These calculated values have been blurred a little, so none is exact.

Approximate DFT (r2SCAN) | N substituting for As or P at the In0.5Al0.5As/InP(001) interface (0.72·10¹⁴ at./cm²) | segregation energy (from the interior of In0.5Al0.5As) | 0.28 eV
Next is sulfur substituted for nitrogen at the interface of In0.25Ga0.75N grown on GaN(0001) (0.95·10¹⁴ at./cm²), where approximate DFT (r2SCAN) puts the segregation energy (from the interior of GaN) at -0.55 eV.
The approximate DFT (r2SCAN) segregation energy (from the interior of Si) for an interfacial B_Ge or B_Si defect in the Si0.5Ge0.5/Si(111) heterostructure (1.95·10¹⁴ at./cm²) (remark: the alloy is an ordered stand-in) is about -0.28 eV.
Checked the approximate DFT (r2SCAN) segregation energy (from the interior of Al0.25Ga0.75N) for Cu_i at the Al0.25Ga0.75N/GaN(0001) heterointerface (2.85·10¹⁴ at./cm²) and got 0.0 eV.
System: an interstitial lithium impurity at the film-substrate interface of Si0.5Ge0.5 on Ge(001) (1.55·10¹⁴ at./cm²) (remark: the alloy is an ordered stand-in); functional: approximate DFT (r2SCAN); segregation energy (from the interior of Ge): about -0.14 eV.
The approximate hybrid DFT (HSE06) number for the segregation energy (from the interior of Si) of an interfacial Se_Ge or Se_Si defect in the Si0.75Ge0.25/Si(001) heterostructure (1.69·10¹⁴ at./cm²) (remark: the alloy is an ordered stand-in) is about 0.03 eV.
